Machine-learning estimates for materials that may not exist (not calculations)

formula, symmetry, system, theory, remark, result
amorphous Si-Y-O (cation ratio Si:Y = 88:12), -, -, an ML model of a learned potential, -, density 2.49 g/cm³
Ba2Mg3F10, "C2/m, no. 12", "oxygen-on-fluorine substitution (O_F), optimal growth conditions for forming the defect", ML-r2SCAN with HSE06 band edges, further charges may be stable, formation energy with Fermi level in mid gap 1.38 eV
"In0.1875Ga0.8125As0.1875Sb0.8125–GaAs1−xSbx (x = 0.9375) heterointerface, strained to GaAs0.3125Sb0.6875 (110)", -, -, ML-HSE06+SOC, this method failed a lab check, electron barrier from the first layer into the second 0.18 eV
Cmcm TiSi2(021) on F-43m GaN(110), -, -, ML-r2SCAN+rVV10, this method failed a lab check, work of separation 2.10 J/m²
(0001)-oriented Sc3In surface, "P63/mmc, no. 194", -, ML-r²SCAN, -, work function 3.77 eV
TaNb3As4O16, P212121, -, ML-r2SCAN+U, -, predicted band gap 2.93 eV
Al3YO6, Ia-3, "neutral O vacancy, O-rich", ML-r²SCAN, -, formation energy 6.76 eV
"amorphous Se-Sb-S (35 at.% Sb and 19 at.% S, balance Se)", -, -, ML-r2SCAN+rVV10, a learned potential made the glass, Young's modulus 19.9 GPa
amorphous tin silicon zinc indium oxide (Sn0.45Si0.28Zn0.23In0.04O1.75), -, -, ML-r2SCAN+rVV10, a learned potential made the glass, formation energy -2.06 eV/atom
P21/c Bi2O3(010) on Fd-3m C(111), -, -, ML-r2SCAN+rVV10 with HSE06 band edges, -, valence offset (film less substrate) 0.29 eV
TaMnCoGa, "F-43m, no. 216", -, ML-r²SCAN, -, bulk modulus 231 GPa
film of orthorhombic SrZrO3 (010) on CaCrO4 (100), -, -, ML-r2SCAN+rVV10, this method failed a lab check, work of separation 0.92 J/m²
"amorphous Se-Te-Ge (22 at.% Te and 20 at.% Ge, balance Se)", -, -, ML-r2SCAN with HSE06's shift, a learned potential made the glass; this method failed a lab check, predicted Tauc gap 1.28 eV
Ti3SiC2 (0001) deposited on AlGaN2 (100) [wurtzite (11-20)], -, -, ML-r2SCAN+rVV10 with HSE06 band edges, this method failed a lab check, electron barrier 1.40 eV
two-layer Bi2O3, -, -, ML-r2SCAN+rVV10, this method failed a lab check, work of separation 0.414 J/m²
Ba6V3SbO16, R3m, -, ML-HSE06, -, predicted band gap 5.21 eV